Rough figures, taken from calculations and perturbed at random

ferroelectric orthorhombic HfO2, complex of a Mg atom occupying a Hf site and a Ta_Hf substitution by approximate HSE06 → binding energy of the -1 complex 0.31 eV